ML-r2SCAN gives a (001)-oriented W<sub>2</sub>CaGe<sub>2</sub> surface (I4/mmm, #139) a surface formation energy of 1.08 J/m².

ML-r2SCAN+rVV10 predicts that amorphous Al81Ta10Ge9 oxide (remark: a learned potential made the glass) has a formation energy per atom of -3.04 eV/atom.